SrFe2Ge2 | ML-estimated electrical resistivity | 170 μΩ cm